Estimates from a network trained on simulations for real and hypothetical materials

[ML-r²SCAN] CaLa4Y2 (01-12) surface (R-3m): surface energy γ = 0.76 J m⁻²